README: all listed values are machine-learned estimates of what the stated method would give and should not be cited as calculations or measurements. Some random noise has been added.

The value we adopt for the ML-HSE E_bind (> 0 is attractive) for neutral pair from neutral constituents of a manganese–tantalum defect pair (Mn_Ti–Ta_Ti) in anatase titanium(IV) oxide is 2.66 eV.
The ML-HSE binding energy (positive if they attract) (between neutral defects) for a silicon–gold defect pair (Si_O–Au_i) in tetragonal strontium titanium trioxide is 2.6 eV.
The predicted pairing energy for neutral pair from neutral constituents (energy cost of separating the pair) for a pair made of aluminum-site gold and chlorine at an interstitial site in B3 AlAs, using ML-HSE, is 0.9 eV.
System: the (Cl_O–Ge_Zr) defect complex in zircon (ZrSiO4); functional: ML-HSE; complex binding energy for neutral pair from neutral constituents (positive = bound): about 1.73 eV.
Estimated binding energy of the complex (positive = bound) for neutral pair from neutral constituents for In on Ti's site next to interstitial Ta in rutile TiO2 (P42/mnm) (ML-HSE): 3.8 eV.
For the ruthenium-cobalt pair (Ru_{i}–Co_{Sn}) in α-SnO (P4/nmm, No. 129), the pair binding energy for neutral defects (positive means attraction) expected from ML-HSE is about 0.90 eV.
The predicted E_bind for neutral pair from neutral constituents (positive means attraction) for a vacancy of P next to Pd on Ga's site in zinc-blende GaP (F-43m), using ML-HSE, is 2.07 eV.
For Na_Ge-Li_Ge in tetragonal GeO2, the ML-HSE E_bind (neutral pair from neutral constituents, isolated defects minus complex) is -0.9 eV.
For the H(i)–Ta(i) complex in SeZn, we find the ML-HSE complex binding energy (neutral defects, positive if bound) to be 2.5 eV.
The entry for Hf$_{Be}$-Co$_{Be}$ in wurtzite beryllia records the ML-HSE binding energy E$_b$ (neutral pair from neutral constituents, positive means attraction) as 1.3 eV.
The value we adopt for the ML-HSE binding energy (positive if they attract) (between neutral defects) of the complex formed by a vacant lanthanum site and an interstitial nickel atom in rhombohedral lanthanum aluminate (R-3c, No. 167) is 6.58 eV.
Based on ML-HSE, the association energy (positive = bound) for neutral pair from neutral constituents for S on C's site next to interstitial Na in C (Fd-3m) is estimated at about 1.0 eV.
Entry for the vacancy-La pair (V_O–La_Ti) in rutile (titanium dioxide): ML-HSE pair binding energy (neutral pair from neutral constituents, energy released on pairing) = 3.3 eV.
